Surrogate-model predictions

| formula | theory | work of separation [J/m²] |
|---|---|---|
| gallium(II) sulfide (0001)/zinc diselenide (110) interface | estimated r²SCAN+rVV10 | 0.25 |